Output of a DFT surrogate for known or invented materials (not first-principles results)

According to ML-DFT (r2SCAN), Zr on SiGe(110) has an interface energy of -1.82 J/m².